In place of calculations or measurements, all entries below give a machine-learned model's estimate of what the named method would yield. Some random noise has been added.

The table lists the estimated HSE06 pairing energy (isolated defects minus complex) for neutral defects for the Vac_{Sn}-Bi_{O} associate in α-tin monoxide (P4/nmm) as 2.2 eV.
If estimated r²SCAN is used for substitutional magnesium on the Si site at the junction of Rh2Si and Si(111) (remark: an idealized interface), the resulting interface segregation energy is -4.1 eV.
Estimated HSE06 | the vacancy–La complex (V_O–La_Ga) in monoclinic Ga2O3 | binding energy E_b (neutral pair from neutral constituents, positive if bound) | about 0.9 eV
In the case of the Re(0001)/TaN-terminated TaN(11-21) (ε-TaN type) interface after the addition of 6.7e14 carbon atoms per square centimetre (remark: this method has passed no lab check, and failed one on pairs that react), the relaxed interfacial work of separation from estimated r2SCAN+rVV10 is about 3.5 J/m2.
Modelling the Si_Ge substitutional defect at the La0.6Al0.4O1.5/Ge(100) interface (remark: an idealized interface; a learned potential made the glass) with estimated r²SCAN, one finds that the energy of segregation (dopant at the optimal interface site minus dopant in the semiconductor) is -1.89 eV.
Note on As on In's site next to Ta on In's site in zinc-blende InP (F-43m): binding energy (positive if they attract) (between neutral defects) with estimated HSE06 is 0.57 eV.
The table lists the estimated HSE06 pair binding energy for neutral defects (> 0 is attractive) for a Li–O defect pair (Li_i–O_i) in wurtzite beryllium oxide as 4.2 eV.
Property: energy of segregation (dopant at the optimal interface site minus dopant in the semiconductor); system: a substitutional gallium atom where WGe2 meets Si(100) (remark: an idealized interface); estimated r²SCAN value: -1.2 eV.
If you need the relaxed work of separation for In(101) deposited over 3.0e14 atoms/cm² of titanium on C-terminated tungsten carbide-structured WC(0001) (remark: not checked against measurements), estimated r²SCAN gives 2.05 J/m2.
